Predictions of a model fitted to DFT for possibly hypothetical materials (not simulated directly):

Crystal & Symmetry & System & Theory & Remark & Result \\
\hline
copper(100)/monolayer tungsten disulfide contact & - & - & ML-r²SCAN+rVV10 with HSE06 band edges & this method failed a lab check & Φ_Bn 0.64 eV \\
vanadium diselenide/monolayer α-In2Se3 (tetrahedral indium down) contact & - & - & ML-r²SCAN+rVV10 with HSE06 band edges & this method failed a lab check & Φ_Bn 1.12 eV \\
Na3Cd3OsO8 & R-3m & (01-15) surface plane & ML-r²SCAN & - & E_vac − E_F 4.12 eV \\
GaZr6C3 & P21/m & (100) surface plane & ML-GGA-PBEsol & - & E_vac − E_F 3.86 eV \\
magnesium(0001)/ditungsten carbide (111) (ζ-Fe2N structure) stack & - & - & ML-r²SCAN+rVV10 & this method failed a lab check & work of interfacial separation per unit area 2.49 J/m² \\
a-HfCaSiOxNy (Hf:Ca:Si = 85:10:5, O:N = 56:44) & - & - & ML-r²SCAN+rVV10 & a learned potential made the glass & formation energy E_f -2.76 eV per atom \\
Hf3GeO & Pm & - & ML-r²SCAN & - & room-temperature resistivity 45.5 uOhm cm \\
strontium orthostannate & I4/mmm & lithium incorporated on the strontium sublattice, in the growth that favours it most & ML-r²SCAN with HSE06 band edges & further charges may be stable & defect formation energy at mid-gap 1.06 eV \\
a-Sn0.54Ti0.46O2 & - & - & ML-r²SCAN+rVV10 & a learned potential made the glass & formation energy E_f -2.48 eV per atom \\
C4H7OBr & P-1 & - & ML-r²SCAN+rVV10 & - & m_h 6.1 mₑ \\
W & Im-3m & dilute Ni solute & ML-r²SCAN & - & enthalpy of solution from the pure element 1.28 eV \\
Ba2ZrO3F2 & Pnma & (001) surface, from the bulk band edges & ML-r²SCAN & - & VBM depth below vacuum 4.58 eV \\
Y6In4N7 & P-4m2 & - & ML-r²SCAN & - & room-temperature resistivity 28.8 uOhm cm \\
NbSiH & P-6m2 & (20-21) surface plane & ML-r²SCAN & - & surface formation energy 2.10 J/m² \\
YCu3Sc2S6 & P2/m & at 300 K & ML-r²SCAN+rVV10 & - & lattice contribution to thermal conductivity in the isotopically pure limit 1.67 W m-1 K-1 \\
Ti3C2Cu & Immm & (011) surface plane & ML-r²SCAN & - & surface formation energy 2.24 J/m² \\
a-As16Se16Te16Zn52 & - & - & ML-r²SCAN+rVV10 & a learned potential made the glass & density (d) 5.31 g/cm3 \\
Cu2ZnGe2 & P3m1 & - & ML-r²SCAN & - & room-temperature resistivity 14.0 uOhm cm \\
Rh3Zn on amorphous SiO2 & - & - & ML-r²SCAN & a learned potential made the glass & unrelaxed interfacial separation energy per unit area 0.51 J/m² \\
Mg5Cu4Ag & P4/mmm & - & ML-r²SCAN & - & predicted bandgap energy 0.00 eV \\
cubic lead titanate (110) grown on orthorhombic CsS(011) & - & - & ML-r²SCAN+rVV10 with HSE06 band edges & - & E_v(PbTiO3) - E_v(CsS) -1.02 eV \\
amorphous Al57Mg30La9Si4 oxide & - & - & ML-r²SCAN & a learned potential made the glass & predicted energy gap including band tails 3.94 eV \\
BaHfAl2Au4 & Immm & - & ML-r²SCAN & - & shear elastic modulus 30.6 GPa \\
amorphous Si17Sb26Ge14Se32Te11 & - & - & ML-r²SCAN+D3 & a learned potential made the glass & energy of formation -0.07 eV per atom \\